Surrogate-model predictions

wurtzite AlN [P63mc], N interstitial and As on the N sublattice side by side
functional: ML-estimated HSE06
binding energy with pair and constituents neutral: 0.61 eV